These calculated values have been blurred a little, so none is exact.

This section concerns the AlGaP (Al content 25%)/AlP heterojunction, coherently strained to (001)-oriented Al0.25Ga0.75P, whose Ev(Al0.25Ga0.75P) - Ev(AlP) in approximate HSE06 with spin–orbit coupling is about 0.36 eV.
Density functional theory with approximate dielectric-dependent hybrid with spin–orbit coupling puts the Ev(β-Al1.25In0.5Ga0.25O3) - Ev(β-Ga2O3) for the β-Al1.25In0.5Ga0.25O3/β-Ga2O3 heterojunction, coherently strained to (010)-oriented β-Ga2O3 (remark: this method failed a lab check: barrier for holes) at 0.05 eV.
Approximate dielectric-dependent hybrid with spin–orbit coupling predicts the Ev(BaHf0.75Ge0.25O3) - Ev(BaSnO3) for BaHf0.75Ge0.25O3/BaSnO3 on NdScO3(001) to be 0.17 eV.
Approximate HSE06 with spin–orbit coupling predicts the Ev(In0.75Ga0.25Sb) - Ev(InSb) for the InGaSb (In content 75%)/InSb heterojunction, coherently strained to (001)-oriented InSb (remark: a layer has next to no gap) to be -0.12 eV.
Based on approximate HSE06 with spin–orbit coupling, the Ev(Si0.15625Ge0.84375) - Ev(Si0.4375Ge0.5625) for the SiGe (Ge content 84.375%)/SiGe (Ge content 56.25%) heterojunction, coherently strained to (001)-oriented Ge is estimated at 0.26 eV.
Turning to the β-(Al0.25Ga0.75)2O3/β-Al1.5In0.25Ga0.25O3 heterojunction, coherently strained to (−201)-oriented β-Ga2O3 (remark: this method failed a lab check: barrier for holes), the approximate dielectric-dependent hybrid with spin–orbit coupling Ev(β-Al0.5Ga1.5O3) - Ev(β-Al1.5In0.25Ga0.25O3) amounts to about 0.2 eV.
System: the HgMgTe (Hg content 31.25%)/CdTe heterojunction, coherently strained to (110)-oriented CdTe; functional: approximate HSE06 with spin–orbit coupling; Ev(Hg0.3125Mg0.6875Te) - Ev(CdTe): -0.31 eV.
The Ev(Ba0.5Ca0.5SnO3) - Ev(KTa0.75Sb0.25O3) for the Ba0.5Ca0.5SnO3/KTa0.75Sb0.25O3 heterojunction, coherently strained to (001)-oriented KTa0.75Sb0.25O3, according to approximate dielectric-dependent hybrid with spin–orbit coupling, is -0.25 eV.
Within the approximate dielectric-dependent hybrid with spin–orbit coupling approximation, the Ev(β-In0.25Ga1.75O3) - Ev(β-Al0.75Ga1.25O3) for the β-(In0.125Ga0.875)2O3/β-(Al0.375Ga0.625)2O3 heterojunction, coherently strained to (−201)-oriented β-Ga2O3 (remark: this method failed a lab check: barrier for holes) takes the value 0.1 eV.
Next is the HgMgSe (Hg content 56.25%)/ZnTe heterojunction, coherently strained to (001)-oriented ZnTe, where approximate HSE06 with spin–orbit coupling puts the Ev(Hg0.5625Mg0.4375Se) - Ev(ZnTe) at about -1.1 eV.
